A fitted model's guesses for materials that may not exist.

compound & space group & theory & result \\
\hline
RhMg$_4$Ca & P3m1, No. 156 & ML-r2SCAN & 633 nm reflectance 66.2 % \\
Pt$_4$Ni$_3$W & I4/mmm, No. 139 & ML-r2SCAN & density 17.3 g/cm³ \\
Sr5Se4O & I4/mmm & ML-r2SCAN+rVV10 & phonon free energy at 100 K 19.7 meV per atom \\
CuZr$_8$ & I4/mmm, No. 139 & ML-r2SCAN & site magnetic moment (max.) 0.253 μ_B \\